All results below come from a machine-learned surrogate that estimates what the named method would give; none is a calculation or measurement. Some random noise has been added.

For the Pt2Sn3/Si(111) heterointerface hosting Cl at an interstitial site (remark: an idealized interface), the segregation energy (best interface site versus semiconductor bulk, negative values favour pile-up) at the ML-r2SCAN level of theory is -4.0 eV.
Density functional theory with ML-HSE06 puts the pair binding energy (neutral charge states, negative if unbound) for the Se monovacancy in the first coordination shell of a single B atom replacing Zn in zinc-blende ZnSe at 0.88 eV.
In the case of an extra Cl atom on the monolayer in the first coordination shell of an added Ru atom on top of the layer in monolayer MoS2, the defect binding energy (pair and separate parts all uncharged, positive means bound) from ML-HSE06 is 3.64 eV.
The ML-r2SCAN+rVV10 result for the work of separation (relaxed, with the impurity staying on whichever surface gives the lower energy) of Fe(110) on rock salt-type NaCl(110) with 1/2 ML of H between them (remark: this method failed a lab check: a work of adhesion's change between two substrates) is 0.51 J/m².
If ML-HSE06 is used for an extra F atom between lattice sites bound to a dopant-vacancy complex of composition As4V in silicon (remark: all defects neutral), the resulting binding energy of the added interstitial is 0.59 eV.
System: the Be_Si substitutional defect at the SiGe3(001) face beneath a layer of amorphous Y0.9Hf0.1O1.55 (remark: an idealized interface; a learned potential made the glass); functional: ML-r2SCAN; segregation energy (final minus initial energy as the dopant leaves the semiconductor interior for the best interface site): about -0.9 eV.
The short answer is that the ML-HSE06 binding energy (cost of moving the two defects far apart, all species neutral) for 4H-SiC containing Cu at an interstitial site and Mo at an interstitial site as nearest neighbours is about 0.9 eV.
The segregation energy (minimum dopant energy over interface sites minus its energy within the semiconductor) obtained with ML-r2SCAN for a single Ga atom replacing Si at the plane of contact between La and Si(111) (remark: an idealized interface) is -1.1 eV.
This section concerns a film of Tl(0001) on Li2SiO3(100) (lithium metasilicate structure) with 1.3e15 atoms/cm² of P at the interface (remark: this method failed a lab check: a work of adhesion's change between two substrates), whose work of separation after relaxation in ML-r2SCAN+rVV10 is 0.3 J/m2.
Going by ML-HSE06, the trap binding energy (last interstitial only, all species neutral, positive if trapped) for an interstitial Cu atom added to a dopant-vacancy complex of composition PV in silicon should be 3.87 eV.
If ML-r2SCAN+rVV10 is used for the Ag(001)/HfGeO4(001) (scheelite structure) interface with O at a dose of 8.5e14 cm^-2 (remark: this method failed a lab check: a work of adhesion's change between two substrates), the resulting relaxed work of separation (cost per unit area of detaching the film, with the impurity on the more favourable face) is 0.47 J/m².
The ML-HSE06 result for the pair binding energy (energy of the isolated neutral defects minus that of the neutral pair) of quartz-type GeO2 with Au at an interstitial site sitting right next to Se at a site normally held by O is about 0.02 eV.
Next is an empty Se lattice site and a single Sc adatom on neighbouring sites in monolayer WSe2, where ML-HSE06 puts the association energy (energy released on pairing, with all species neutral) at 3.3 eV.
Density functional theory with ML-HSE06 puts the sequential binding energy (energy with which the preformed neutral cluster holds one further neutral interstitial) for the complex formed when vanadium at an interstitial site joins a vacancy decorated with three N on adjacent substitutional sites in Si (Fd-3m) at 1.30 eV.
